Properties predicted by machine learning:

When PoTe₃Zn₄ (P4̄3m, cubic) is calculated with ML-r2SCAN+rVV10, the shear modulus is 23.0 GPa.

When Ga₃Mg₃Sb₅Y (I4/mmm, tetragonal) is calculated with ML-r2SCAN meta-GGA, the shear modulus is 25.1 GPa.

We ran ML-r2SCAN meta-GGA on RhFeAg (P-62m) and found that its shear modulus is 52 GPa.

We ran ML-r2SCAN meta-GGA on ScMg3Zn8 (R3m) and found that its shear modulus is 47.3 GPa.

When AuLaS₃Sr (Cmcm, orthorhombic) is calculated with ML-r2SCAN+rVV10, the shear modulus is 20.3 GPa.

We ran ML-r2SCAN meta-GGA on TaV₂W₃ (P4/mmm, tetragonal) and found that its shear modulus is 66 GPa.

We ran ML-r2SCAN meta-GGA on AlMo₃P₄ (Pmmm, orthorhombic) and found that its shear modulus is 109 GPa.

We ran ML-DFT (PBEsol) on Hf₂N₆VZr₃ (R3̄c, rhombohedral) and found that its shear modulus is 162 GPa.

When N₆Sr₃Ti₂V (C2, monoclinic) is calculated with ML-r2SCAN meta-GGA, the shear modulus is 45.8 GPa.

We ran ML-r2SCAN meta-GGA on Al3SiIr8O24 (P6/mmm) and found that its shear modulus is 110 GPa.

When BaMg₄O₁₅Zr₆ (Im3̄m, cubic) is calculated with ML-r2SCAN+U, the shear modulus is 87 GPa.

When HfP₆Y₅ (C2/m, monoclinic) is calculated with ML-r2SCAN meta-GGA, the shear modulus is 71 GPa.